{"formula": "La3IrGa3Ge2", "sg": "#2", "xc": "ML-DFT-r2SCAN", "bulk modulus K [GPa]": 77}